Approximate values from a learned model (not simulated directly):

- GeN2S2O8F6 [P21/c], (011) surface: ML-r2SCAN meta-GGA surface energy 0.09 J/m²
- AgAsLiSb [Pna2₁, #33], temperature: 300: ML-r2SCAN meta-GGA mean lattice thermal conductivity with one isotope of each element at 300 K by the Boltzmann equation in r2SCAN 0.92 W/(m K)
- O₆ScTi₈ [P2/c, #13]: ML-HSE06 hybrid DFT estimated band gap 0.00 eV
- Pd₂ScSi₂ [Cmc2₁, #36], (310) facet: ML-r2SCAN meta-GGA adsorption energy of S by r2SCAN -2.13 eV
- IrSbTe [P2₁3, #198], (210) facet, from the bulk band edges: ML-HSE06 hybrid DFT ionization potential 5.26 eV
- Hf₆O₂₀Sn₃Zr [P2₁/m, #11], substitutional selenium on the tin site (Se_{Sn}): an ML model of the study of a defect (r2SCAN, against HSE06's band edges, with one trapped carrier's self-interaction removed) (remark: further charges may be stable) defect's formation energy in mid-gap, under the growth that favours it 1.03 eV
- Tc₃Ca in contact with a-ZrO₂: ML-r2SCAN meta-GGA (remark: a learned potential made the glass) unrelaxed work of separation 2.95 J/m²
- GeK₂MgS₂SeTe [Cc, #9]: ML-r2SCANh electronic permittivity 4.14
- amorphous Sc36Se35Sr29 oxynitride with 9% N: an ML model of a learned potential density 4.06 g/cm³
- melt-quenched amorphous Si₁₄.₄Ta₁₁.₇Al₈.₃O₅₅.₈N₉.₈: ML-HSE06 hybrid DFT (remark: a learned potential made the glass) estimated gap with tail states 3.91 eV
- CdFrLiSe₂ [I4̄m2, #119]: ML-r2SCAN+rVV10 bulk modulus 28.6 GPa
- LuSi on GaP(001): ML-r2SCAN meta-GGA interface energy -0.26 J/m²
- AlF₆KTl₂ [Fm3̄m, #225]: ML-r2SCAN meta-GGA shear modulus 15.2 GPa
- melt-quenched amorphous arsenic-tellurium-selenium (24 at.% As, 65 at.% Te and 11 at.% Se): ML-r2SCAN+D3 (remark: a learned potential made the glass) formation energy 0.10 eV/atom
- La6Al8Ni7Pd4 [Pmmn], (110) surface: ML-DFT (PBEsol) surface energy 1.30 J/m²
- CoMnO₃ [P1̄, #2]: ML-HSE06 hybrid DFT electronic permittivity 6.50
- junction between GaAs₀.₁₂₅Sb₀.₈₇₅ and In₀.₅Al₀.₅As₀.₈₇₅Sb₀.₁₂₅, coherently strained to (001)-oriented In₀.₄₉Ga₀.₅₁As: ML-HSE06 + SOC (remark: this method failed a lab check) electron barrier from the first layer into the second -0.30 eV
- largely disordered Ir3Ni on amorphous Al2O3 with 7 O/nm² between them: ML-r2SCAN meta-GGA (remark: a learned potential made the glass; this method failed a lab check) effective work function 6.30 eV
- yttrium oxide [C2/m, #12], substitutional magnesium on the yttrium site (Mg_{Y}): ML-r2SCAN with HSE06 band edges (remark: further charges may be stable) transition level above valence band (0/-1) 0.97 eV
- Ag₂GeS₂Te [Cc, #9], (111̄) facet, from the bulk band edges: ML-r2SCAN+rVV10 ionization potential 5.47 eV
- bilayer of YCI: ML-r2SCAN+rVV10 (remark: this method failed a lab check) work of separation 0.238 J/m²
- La₂Si₁₇Ti₁₈ [Cmcm, #63], (010) facet: ML-r2SCAN meta-GGA work function 3.61 eV
- tetragonal BiOBr (001)/orthorhombic KO (111) stack: ML-r2SCAN+rVV10 (remark: this method failed a lab check) work of separation 0.26 J/m²
- Cd₂In₃Se₈Tl₃ [P4̄, #81]: ML-G0W0 with spin-orbit coupling estimated band gap 1.76 eV
- Ca19In15Co2Ge5 [I4/mmm], (101) surface: ML-r2SCAN meta-GGA surface energy 0.77 J/m²
- CuF₂₀Hf₃Sr₂ [P1, #1]: ML-r2SCAN meta-GGA energy of formation -3.53 eV per atom
- Ir₃Zn [Fm3̄m, #225], Ir_Zn + Zn_Ir antisite pair, charge: 0: ML-r2SCAN meta-GGA energy to exchange two nearby atoms 0.14 eV
- Ba₃InO₉Tm₃ [R3̄, #148]: ML-r2SCAN meta-GGA (remark: without LO-TO splitting) top optical phonon 659 cm⁻¹
- CaNi2 [C2/m]: ML-r2SCAN meta-GGA plasma frequency 3.09 eV
- cubic Ca (111)/tetragonal Ba₂TiSi₂O₈ (100): ML-r2SCAN+rVV10 with HSE06 band edges (remark: this method failed a lab check) electron barrier 0.76 eV
- melt-quenched amorphous Ge-Zn-O (cation ratio Ge:Zn = 58:42): ML-r2SCAN+rVV10 (remark: a learned potential made the glass) density 4.73 g/cm³
- CdGaCrO4 [Imma]: ML-r2SCAN+U hole mass 3.7 m_e